1. melt-quenched amorphous SiC$_{0.075}$ (2.431 g/cc): ML-r2SCAN+rVV10 (remark: a learned potential made the glass) E 128 GPa
2. amorphous N75Zr12B13: ML-r²SCAN (remark: a learned potential made the glass; the modulus is about 15% above a fully relaxed glass's) E 81 GPa
3. amorphous B80La11Hf9 oxide: ML-r2SCAN+rVV10 (remark: a learned potential made the glass) E 55 GPa
4. melt-quenched amorphous Si–La–O–N (30.7 at.% Si, 13.2 at.% La, 6.2 at.% O and 50 at.% N): ML-r2SCAN+rVV10 (remark: a learned potential made the glass) E 151 GPa
5. a-Si0.79Ba0.15La0.06O1.82: ML-r2SCAN+rVV10 (remark: a learned potential made the glass) E 59 GPa
6. amorphous Sb11Ge7Se82: ML-r2SCAN+rVV10 (remark: a learned potential made the glass) E 14.1 GPa
7. amorphous Ta78La22 oxynitride with 13% N: ML-r2SCAN+rVV10 (remark: a learned potential made the glass) E 98 GPa
8. melt-quenched amorphous FeHfSi (atomic ratio Fe:Hf:Si = 20:15:65): ML-r²SCAN (remark: a learned potential made the glass; the modulus is about 15% above a fully relaxed glass's) E 146 GPa
9. melt-quenched amorphous AgSeS (atomic ratio Ag:Se:S = 9:65:26): ML-r2SCAN+rVV10 (remark: a learned potential made the glass) E 16.0 GPa
10. amorphous Al85Ti15 oxide: ML-r2SCAN+rVV10 (remark: a learned potential made the glass) E 158 GPa
11. amorphous Ge60As30S10: ML-r2SCAN+rVV10 (remark: a learned potential made the glass) E 60 GPa
12. melt-quenched amorphous Nb$_{24.2}$Al$_{6.1}$O$_{69.7}$: ML-r2SCAN+rVV10 (remark: a learned potential made the glass) E 72 GPa
13. melt-quenched amorphous In$_{14.8}$Al$_{9.6}$Sn$_{8}$Zn$_{7.6}$O$_{60.1}$: ML-r2SCAN+rVV10 (remark: a learned potential made the glass) E 117 GPa
14. melt-quenched amorphous Ga$_{32.6}$Mg$_{9.2}$O$_{58.2}$: ML-r2SCAN+rVV10 (remark: a learned potential made the glass) E 115 GPa
15. melt-quenched amorphous Sr–O–N (53.3 at.% Sr, 33.6 at.% O and 13.1 at.% N): ML-r2SCAN+rVV10 (remark: a learned potential made the glass) E 43.7 GPa
16. amorphous Si66Ba34 oxynitride with 36% N: ML-r2SCAN+rVV10 (remark: a learned potential made the glass) E 75 GPa
17. amorphous In68Ba32 oxide: ML-r2SCAN+rVV10 (remark: a learned potential made the glass) E 68 GPa
18. melt-quenched amorphous MoB (atomic ratio Mo:B = 18:82): ML-r²SCAN (remark: a learned potential made the glass; the modulus is about 15% above a fully relaxed glass's) E 271 GPa
19. amorphous Ca60La40: ML-r²SCAN (remark: a learned potential made the glass; the modulus is about 15% above a fully relaxed glass's) E 20.0 GPa
20. a-CuP (atomic ratio Cu:P = 74:26): ML-r²SCAN (remark: a learned potential made the glass; the modulus is about 15% above a fully relaxed glass's) E 84 GPa
21. amorphous Ge32As18S32Se18: ML-r2SCAN+rVV10 (remark: a learned potential made the glass) E 24.6 GPa
22. amorphous Ca60Al25Hf15 oxide: ML-r2SCAN+rVV10 (remark: a learned potential made the glass) E 89 GPa
23. a-ZrMoNiBa (atomic ratio Zr:Mo:Ni:Ba = 67:21:7:5): ML-r²SCAN (remark: a learned potential made the glass; the modulus is about 15% above a fully relaxed glass's) E 62 GPa
24. amorphous Zn58Si20C12Mg10 oxide: ML-r2SCAN+rVV10 (remark: a learned potential made the glass) E 83 GPa
25. melt-quenched amorphous Si$_{19.4}$Hf$_{10.2}$Y$_{4.4}$O$_{65.9}$: ML-r2SCAN+rVV10 (remark: a learned potential made the glass) E 86 GPa
26. a-Zr$_{3}$Y$_{2}$: ML-r²SCAN (remark: a learned potential made the glass; the modulus is about 15% above a fully relaxed glass's) E 49.6 GPa
27. a-NiW (atomic ratio Ni:W = 72:28): ML-r²SCAN (remark: a learned potential made the glass; the modulus is about 15% above a fully relaxed glass's) E 164 GPa
28. a-Si0.48Sb0.2Te0.32: ML-r2SCAN+rVV10 (remark: a learned potential made the glass) E 37.9 GPa
29. amorphous Si76Al24 oxynitride with 11% N: ML-r2SCAN+rVV10 (remark: a learned potential made the glass) E 93 GPa
30. melt-quenched amorphous AsTeS (atomic ratio As:Te:S = 44:31:25): ML-r2SCAN+rVV10 (remark: a learned potential made the glass) E 18.1 GPa
31. melt-quenched amorphous Si$_{19.8}$Al$_{10.1}$Li$_{7}$Lu$_{1.9}$O$_{61.2}$: ML-r2SCAN+rVV10 (remark: a learned potential made the glass) E 79 GPa
32. melt-quenched amorphous Ta$_{12}$Zr$_{9.7}$Ga$_{7.3}$Y$_{4.3}$O$_{66.7}$: ML-r2SCAN+rVV10 (remark: a learned potential made the glass) E 111 GPa